# Neural-network predictions (not first-principles results)

ML-r²SCAN, quasi-harmonic to first order run on Zn2Ba3O5 (C2/c, #15) finished: mean linear thermal expansion coefficient at room temperature from r2SCAN = 13 ppm/K
ML-r2SCAN meta-GGA run on BeCoPt3 (P63/mmc) finished: mean linear CTE at room temperature = 10 ppm/K
ML-r²SCAN, quasi-harmonic to first order run on Rh3ZnGa2 (P4/mmm) finished: mean linear thermal expansion coefficient at room temperature from r2SCAN = 10 ppm/K
ML-r²SCAN, quasi-harmonic to first order run on SnLa3 (Cmme, #67) finished: mean linear thermal expansion coefficient at room temperature from r2SCAN = 13 ppm/K
ML-r²SCAN, quasi-harmonic to first order run on In7Au16Tm6 (Fm-3m, #225) finished: mean linear thermal expansion coefficient at room temperature from r2SCAN = 16 ppm/K
ML-r²SCAN, quasi-harmonic to first order run on Mo2Ho2N3 (C2/m, #12) finished: mean linear thermal expansion coefficient at room temperature from r2SCAN = 6 ppm/K
ML-r²SCAN, quasi-harmonic to first order run on Al2HfO5 (P2_1/c, #14) finished: mean linear thermal expansion coefficient at room temperature from r2SCAN = 5 ppm/K
ML-r2SCAN meta-GGA run on V5Se4 (C2/m) finished: mean linear CTE at room temperature = 13 ppm/K